Formula	Symmetry	Case	Method	Result
RhAuSn4	P4/mmm	(113) surface	ML-DFT (r2SCAN)	vacuum work function 4.41 eV
Fe$_2$Pd$_3$Pt$_2$	Cmmm	-	ML-DFT (r2SCAN)	plasma energy 5.55 eV